Surrogate-model predictions for materials that may not exist:

TaNi4Ga (#12) was studied in ML-r2SCAN meta-GGA, where its cell volume per atom equals 12.0 Å³/atom.